At the ML-r2SCAN+rVV10 level, Sr3Hf3Mn6Te11 in P4/nmm, No. 129 (remark: without LO-TO splitting) shows a highest zone-center phonon of 231 cm⁻¹.